Estimated by a model fitted to DFT

estimated r²SCAN+rVV10 gives ZrAl3 (001) [I4/mmm] with a LaCu2 (10-11) [P6/mmm] overlayer a work of separation (WoS) of 2.62 J/m2. estimated r²SCAN+rVV10 gives ErMg (100) [Pm-3m] with a ThGe (100) [Fm-3m] overlayer a work of separation (WoS) of 2.11 J/m2. estimated r²SCAN+rVV10 gives Ca2PI (10-14) [R-3m] with a PrMg2 (110) [Fd-3m] overlayer (remark: this method failed a lab check: work of separation) a work of separation (WoS) of 0.94 J/m2. estimated r²SCAN+rVV10 predicts that Ti2O (0001) [P-3m1] with a Pd7Se4 (100) [P21212] overlayer has a work of separation (WoS) of 4.3 J/m2.